{"compound": "SrAu₂O₄(112) [I4₁/a] on a Si(110) [Fd3̄m] substrate, coincidence cell 2", "method": "ML-r2SCAN+rVV10 with HSE06 band edges", "valence offset (film less substrate) [eV]": -1.6}
{"compound": "Fm-3m SrSe(100) on Pm-3m RbCaF3(110)", "method": "ML-r2SCAN+rVV10 with HSE06 band edges", "valence offset (film less substrate) [eV]": 4.8}
{"compound": "KBr(100) [Fm3̄m] on a Si(110) [Fd3̄m] substrate, coincidence cell 4", "method": "ML-r2SCAN+rVV10 with HSE06 band edges", "valence offset (film less substrate) [eV]": -2.6}
{"compound": "RuP₂(010) [Pnnm] on a Ca₄Sb₂O(001) [I4/mmm] substrate", "method": "ML-r2SCAN+rVV10 with HSE06 band edges", "valence offset (film less substrate) [eV]": -0.6}
{"compound": "Pm-3m BaZrO3(100) on I4mm BaSrTi2O6(110) [perovskite (100)]", "method": "ML-r2SCAN+rVV10 with HSE06 band edges", "valence offset (film less substrate) [eV]": -0.3}
{"compound": "PtO₂(100) [Pnnm] on a ThSe₂(100) [Pnma] substrate", "method": "ML-r2SCAN+rVV10 with HSE06 band edges", "valence offset (film less substrate) [eV]": -0.8}
{"compound": "Li₃N(112̄0) [P6/mmm] on a MgF₂(110) [P4₂/mnm] substrate", "method": "ML-r2SCAN+rVV10 with HSE06 band edges", "valence offset (film less substrate) [eV]": 6.3}
{"compound": "P-3m1 HfSe2(0001) on C2/m HgCdO2(100)", "method": "ML-r2SCAN+rVV10 with HSE06 band edges", "valence offset (film less substrate) [eV]": 0.6}
{"compound": "NaI(100) [Fm3̄m] on a BaMg₂Sb₂(101̄1) [P3̄m1] substrate, coincidence cell 2", "method": "ML-r2SCAN+rVV10 with HSE06 band edges", "valence offset (film less substrate) [eV]": -2.5}
{"compound": "I41/a BaMoO4(001) on P-4m2 AlInP2(112) [zincblende (110)], fit 4", "method": "ML-r2SCAN+rVV10 with HSE06 band edges", "valence offset (film less substrate) [eV]": -3.6}
{"compound": "HgCdO₂(111̄) [C2/m] on a Zn₃W₂O₉(001) [P2₁/m] substrate", "method": "ML-r2SCAN+rVV10 with HSE06 band edges", "valence offset (film less substrate) [eV]": 0.6}
{"compound": "Fm-3m Rb2S(111) on P63/mmc WTe2(0001)", "method": "ML-r2SCAN+rVV10 with HSE06 band edges", "valence offset (film less substrate) [eV]": 0.4}